Surrogate-model predictions

Q: What does estimated HSE06 give for Cr on C's site next to Mg on Si's site in 4H-SiC?
A: The binding energy (positive if they attract) (Cr_C(+1) + Mg_Si(-1) → Cr_C–Mg_Si(0)) is 2.77 eV.